None of the values below was calculated or measured; each is a machine-learned estimate of what the named method would yield. Some random noise has been added.

The pair binding energy (neutral charge states, negative if unbound) obtained with ML-estimated HSE06 for Cl at a site normally held by Ge immediately neighbouring H occupying one Ge site in germanium is 2.0 eV.
We consider an extra N atom between lattice sites directly beside Nb at an interstitial site in germanium, for which the ML-estimated HSE06 pair stabilization energy (energy saved by combining two neutral defects into a neutral complex) is about 2.54 eV.
The ML-estimated HSE06 result for the binding energy of a complex of a single Ni atom replacing Si and Ge on the Si sublattice at nearest-neighbour separation in silicon (remark: all defects neutral) is about -0.01 eV.
For the pair binding energy (energy of the isolated neutral defects minus that of the neutral pair) for the Mg_Ge substitutional defect with one Ag atom in place of a host Ge atom as its nearest neighbour in SiGe, ordered as zinc blende (the real alloy is random), the ML-estimated HSE06 value is 0.65 eV.
Evaluating the interstitial detachment energy (cost of moving the added interstitial far from the cluster, all species neutral) for a single Zr interstitial added to the BV cluster in germanium with ML-estimated HSE06 gives about 3.7 eV.
In the case of the 1NN complex of substitutional In with Ru at an interstitial site in Si, the binding energy (neutral pair relative to its separate neutral parts, positive if bound) from ML-estimated HSE06 is 1.6 eV.
With the ML-estimated HSE06 functional, the defect-pair binding energy (all species neutral, positive for attraction) for the 1NN complex of a single Na atom replacing Ge with the Cr interstitial in SiGe, ordered as zinc blende (the real alloy is random) works out to 2.2 eV.
ML-estimated HSE06 defect-pair binding energy (all species neutral, positive for attraction) for Mg occupying one Ge site paired with the Re-on-Ge substitution at nearest-neighbour distance in Ge: 1.70 eV.
According to ML-estimated HSE06, the defect binding energy (pair and separate parts all uncharged, positive means bound) for the Fe_Ge substitutional defect paired with substitutional In on the Ge site at nearest-neighbour distance in Ge (Fd-3m) equals about 0.15 eV.
Note on the Al_i defect with the Se_Ge substitutional defect as its nearest neighbour in Ge (Fd-3m): defect binding energy (pair and separate parts all uncharged, positive means bound) with ML-estimated HSE06 is 1.62 eV.
Checked the ML-estimated HSE06 defect-pair binding energy for silicon with substitutional Ta on the Si site sitting right next to Al on the Si sublattice (remark: all defects neutral) and got about 1.2 eV.
In this work, the binding energy for one F atom in place of a host Ge atom immediately neighbouring B substituting for Ge in SiGe (F-43m) (remark: all defects neutral) at the ML-estimated HSE06 level is 1.23 eV.
The pair binding strength (energy by which the neutral pair lies below its separate neutral constituents) obtained with ML-estimated HSE06 for Mo occupying one Ge site and one W atom in an interstitial position in adjacent positions in the germanium lattice is 2.5 eV.
Note on a vacant site bordered by two Zn in substitutional positions in germanium with one Cu atom in an interstitial position attached: interstitial detachment energy (cost of moving the added interstitial far from the cluster, all species neutral) with ML-estimated HSE06 is 2.7 eV.
The ML-estimated HSE06 result for the pair binding energy (neutral charge states, negative if unbound) of the N-on-Si substitution next to the Pt interstitial in SiGe, ordered as zinc blende (the real alloy is random) is 0.9 eV.
For La at a site normally held by Ge and one C atom in an interstitial position side by side in Ge (Fd-3m), the defect-pair binding energy (all species neutral, positive for attraction) expected from ML-estimated HSE06 is 2.39 eV.
What does ML-estimated HSE06 give for the attachment energy (one extra neutral interstitial joining a neutral cluster, positive if bound) of Mo at an interstitial site trapped by a vacancy decorated with two Ga on adjacent substitutional sites in silicon? about 2.56 eV.
ML-estimated HSE06 | a vacancy with one Ga on neighbouring lattice sites in Ge with an interstitial S atom attached | interstitial binding energy (relative to the existing neutral cluster and a distant neutral interstitial, positive if bound) | about 3.8 eV
